Ba1 C2 F2 O6 Zn2 in No. 63 | ML-r2SCAN meta-GGA | CBM effective mass 0.70 mₑ
Ca1 Ir1 Tl6 in No. 123 | ML-r2SCAN meta-GGA | compression modulus 44.5 GPa
In1 O3 Ru1 in No. 15 | ML-r2SCAN+U | CBM effective mass 4.2 mₑ
a-In0.46Ge0.42W0.12O1.89 | ML-r2SCAN+rVV10 (remark: a learned potential made the glass) | Young modulus 80 GPa
La0.5Y0.5ScO3/KNbO3 on LaGaO3(001) | an ML model of a dielectric-dependent hybrid with spin–orbit coupling (remark: this method failed a lab check) | VBO (La0.5Y0.5ScO3 − KNbO3) 0.06 eV
Ag2 Cr5 Ti1(100) surface in No. 129 | ML-RPBE | DFT-RPBE CO adsorption energy -1.96 eV
Fm-3m Ag(111) on P21/m HfS3(001) | ML-r2SCAN+rVV10 (remark: this method failed a lab check) | work of separation W_sep 0.76 J/m²
Ag3 Nb1 S4 in No. 215, silver self-interstitial | ML-HSE06 hybrid DFT (remark: further charges may be stable) | (+/0) thermodynamic transition level above the valence band edge 1.78 eV
YCu5(0001) [P6/mmm]/NiSi2(111) [Fm-3m] interface | ML-r2SCAN+rVV10 (remark: this method failed a lab check) | work of separation W_sep 2.87 J/m²
In2 O3 in No. 167, gold-for-indium substitution | ML-r2SCAN with HSE06 band edges (remark: further charges may be stable) | (+/0) thermodynamic transition level above the valence band edge 1.43 eV
AlCr2GaSe6 in Ibam, neutral Se vacancy, Se-rich | ML-r2SCAN meta-GGA | formation energy E_f 2.53 eV
a-Te0.39Ge0.36S0.13Si0.12 | an ML model of a learned potential | mass density (ρ) 4.50 g/cm³